Within ML-r2SCAN+rVV10, GdLiBr4 [I4_1/a] is found to have a cohesive energy (E_coh) of 3.9 eV/atom.